# Learned estimates of DFT results for materials that may not exist (not calculations)

Formula & Space group & Functional & Remark & Result \\
\hline
monoclinic K3Np2UZnTe6Se & C2/m & ML-r²SCAN+rVV10 & - & hole mass 2.53 mₑ \\
I-4 Zr3Te (110) contact to Fm-3m Mg2Si (111) & - & ML-r²SCAN+rVV10 with HSE06 band edges & this method failed a lab check & Φ_Bn -0.02 eV \\
monoclinic BiGaCr2S6 & P2_1/m & ML-DFT (r2SCAN) & - & bulk modulus B_0 49.6 GPa \\
a-Si0.8Sm0.2O1.9 gate dielectric on Si & - & ML-r²SCAN with hybrid band edges & a learned potential made the glass; this method failed a lab check; 4f levels left out & electron barrier height 2.54 eV \\